## amorphous Mn69Ni31 oxide
ML-r²SCAN+rVV10 results
remark: a learned potential made the glass
mean coordination of the cations: 4.70

## amorphous (Bi2O3)0.262(HfO2)0.413(Ta2O5)0.198(Nb2O5)0.127
ML-r²SCAN+rVV10 results
remark: a learned potential made the glass
mean coordination of the cations: 5.85

## amorphous Bi0.48Al0.3Zr0.22O1.273N0.225
ML-r²SCAN+rVV10 results
remark: a learned potential made the glass
mean coordination of the cations: 5.07

## amorphous (SnO2)0.354(SiO2)0.331(In2O3)0.105(HfO2)0.21
ML-r²SCAN+rVV10 results
remark: a learned potential made the glass
mean coordination of the cations: 5.31